monoclinic SrZrP2O8 (C2/m) by ML-r2SCAN + spin-orbit coupling → VB spin-splitting coefficient α 0.0000 eV Å
orthorhombic AtCl (Cmcm) by ML-r2SCAN + spin-orbit coupling → VB spin-splitting coefficient α 0.0000 eV Å
tetragonal potassium lithium zinc sulfide (KLiZn2S3) (P42/mnm) by ML-r2SCAN + spin-orbit coupling → VB spin-splitting coefficient α 0.0000 eV Å
monoclinic Cs3HICl (P21/m) by ML-r2SCAN + spin-orbit coupling → VB spin-splitting coefficient α 0.0000 eV Å
C13H13FO3S (P-1) by ML-r2SCAN + spin-orbit coupling → VB spin-splitting coefficient α 0.0000 eV Å
trigonal cadmium zinc fluoride (CdZn2F6) (P-31m) by ML-r2SCAN + spin-orbit coupling → VB spin-splitting coefficient α 0.0000 eV Å
trigonal francium potassium cadmium bromide (Fr3KCd2Br8) (P-3m1) by ML-r2SCAN + spin-orbit coupling → VB spin-splitting coefficient α 0.0000 eV Å
K3SrCd2F9 (P-3m1) by ML-r2SCAN + spin-orbit coupling → VB spin-splitting coefficient α 0.0000 eV Å
SrAgP (P63/mmc) by ML-r2SCAN + spin-orbit coupling → VB spin-splitting coefficient α 0.0000 eV Å
monoclinic C12H8Zr2N4S3 (P2/c) by ML-r2SCAN + spin-orbit coupling → VB spin-splitting coefficient α 0.0000 eV Å
HfV2O7 (Pa-3) by ML-r2SCAN + spin-orbit coupling → VB spin-splitting coefficient α 0.0000 eV Å
monoclinic Ca6Sr3As3PI3Cl3 (P21/c) by ML-r2SCAN + spin-orbit coupling → VB spin-splitting coefficient α 0.0000 eV Å